Output of a DFT surrogate for known or invented materials (not simulated directly):

PuCuH22C22N4O10 (P21/c, monoclinic)
functional: ML-r2SCAN+rVV10
estimated least direct gap with spin-orbit coupling: 1.39 eV

Sn2TiO6 (P42/mnm, tetragonal)
functional: ML-r2SCAN
estimated least direct gap with spin-orbit coupling: 2.41 eV

YBi3S6 (R-3, rhombohedral)
functional: ML-r2SCAN+rVV10
estimated least direct gap with spin-orbit coupling: 1.51 eV

Cs3Sr2PAu4 (R3m)
functional: ML-r2SCAN
estimated least direct gap with spin-orbit coupling: 0.85 eV